Formula	Symmetry	System	Functional	Remark	Result
Ba2GeTe2Se2	P21/m	P on Te's site, in the growth that favours it most	ML-r²SCAN+rVV10 with HSE06 band edges	further charges may be stable	defect formation energy at mid-gap 1.38 eV
tetragonal Na3PaF8(110) covered by tetragonal MgTa2O6(100)	-	-	ML-r²SCAN+rVV10	this method failed a lab check	work of separation (WoS) 0.81 J/m2